compound & symmetry & case & method & remark & result \\
\hline
AuCu3 on 4H-SiC(000-1) & - & - & ML-r2SCAN & - & interfacial energy 1.63 J m⁻² \\
monoclinic C6H18Cl4As2Re & P21/c, No. 14 & - & ML-HSE06 & - & estimated energy band gap 3.10 eV \\
hexagonal SeTi2(0001) slab & P63/mmc, No. 194 & - & ML-r2SCAN & - & specific surface energy 1.31 J m⁻² \\
trigonal Ba6FePtRh & P-31m, No. 162 & - & ML-r2SCAN & - & bulk modulus B_0 16.5 GPa \\
O in the Ag matrix (T = 400 K) & - & - & ML-r2SCAN & - & grain-boundary segregation free energy ΔG_seg -0.42 eV \\
Cu3Y4Al7O18 & C2/m & - & ML-r2SCAN, without spin-orbit coupling, over all directions & - & conduction-band effective mass 0.80 m0 \\
monoclinic Mg15O32ScSi7Tl & Cm, No. 8 & - & ML-HSE06 & - & electronic part of the relative permittivity (ε_el) 2.98 \\
cubic GeS(100) slab & Fm-3m, No. 225 & - & ML-PBEsol & - & ionization potential 4.32 eV \\
orthorhombic BFMg2O3 & Pnma, No. 62 & - & ML-PBEsol & - & electronic part of the relative permittivity (ε_el) 2.66 \\
Rb2Ca5Si4S8 & P-3m1 & (0001) surface & ML-r2SCAN+rVV10 & - & ionization potential 1.51 eV \\
amorphous Ge17As7Te47Se29 & - & - & ML-r2SCAN+D3 & a learned potential made the glass & estimated electronic band gap ignoring tail states 1.18 eV \\
Ge35In8Se57 glass & - & - & ML-r2SCAN & a learned potential made the glass & static dielectric constant ε_0 16.8 \\
ZnTe(110) covered by TaB & - & - & ML-r2SCAN & - & interfacial energy 2.11 J m⁻² \\
orthorhombic GeMgO3 & Cmcm, No. 63 & fluorine at the oxygen position, in the growth that favours it most & ML-r2SCAN with HSE06 band edges & further charges may be stable & defect formation enthalpy with the Fermi energy at midgap 0.08 eV \\
monoclinic Br3ITh & C2/m, No. 12 & - & ML-r2SCAN+rVV10 & - & hole effective mass 1.78 m0 \\
RbNaMgAs2O7 & Cmc21 & - & ML-r2SCAN & - & conduction-band effective mass 0.51 m0 \\